ML-r²SCAN gives Ga1 Tb2 Ti3 (P63/mmc, #194) a Young's modulus E of 99 GPa.
ML-r²SCAN gives Hf4 N2 Sb1 Sn1 (P-6m2, #187) a Young's modulus E of 186 GPa.